formula & symmetry & system & method & formation energy [eV] \\
\hline
rhombohedral Pt$_{3}$STe$_{4}$Th$_{8}$ & R$\bar{3}$m & neutral vacant Te site, Te-rich & ML-r2SCAN+rVV10 & 4.09 \\
monoclinic SeSnTe & P2$_{1}$/c & neutral vacant Sn site, Sn-rich & ML-r2SCAN+rVV10 & 1.71 \\
tetragonal AgCu$_{5}$P & P4/mmm & neutral vacant Cu site, Cu-rich & ML-r²SCAN & 0.41 \\
trigonal CdCuNaS$_{2}$ & P3m1 & neutral vacant Na site, Na-rich & ML-r2SCAN+rVV10 & 2.08 \\
hexagonal MnSi$_{5}$Th$_{3}$ & P$\bar{6}$2m & neutral vacant Mn site, Mn-rich & ML-r²SCAN & 0.53 \\
GdTa7O19 & P-6c2 & neutral O vacancy, O-rich & ML-r²SCAN & 4.99 \\
ScB4 & P4/mbm & neutral B vacancy, B-rich & ML-r²SCAN & 1.75 \\
orthorhombic Ca$_{6}$Sn$_{5}$ & Immm & neutral vacant Sn site, Sn-rich & ML-r²SCAN & 1.24 \\
rhombohedral Si$_{2}$TiTm & R$\bar{3}$m & neutral vacant Si site, Si-rich & ML-r²SCAN & 1.79 \\
monoclinic Al$_{3}$Pt$_{2}$Sb$_{3}$ & P2/m & neutral vacant Sb site, Sb-rich & ML-r²SCAN & 1.82 \\
RaHfO3 & Pnma & neutral Ra vacancy, Ra-rich & ML-r2SCAN+U & 9.23 \\
orthorhombic AgCa$_{6}$Mg$_{2}$ & Immm & neutral vacant Ag site, Ag-rich & ML-r²SCAN & 0.86 \\
tetragonal CoFePt$_{2}$ & P4/mmm & neutral vacant Co site, Co-rich & ML-r²SCAN & 1.33 \\
rhombohedral HfN$_{5}$Ta$_{2}$Ti$_{2}$ & R3m & neutral vacant N site, N-rich & ML-r²SCAN & 1.72 \\
tetragonal NaSe$_{4}$SiSr$_{4}$ & I$\bar{4}$ & neutral vacant Se site, Se-rich & ML-r²SCAN & 4.87 \\
rhombohedral As$_{4}$CdTh$_{5}$ & R$\bar{3}$m & neutral vacant Cd site, Cd-rich & ML-r²SCAN & 1.24 \\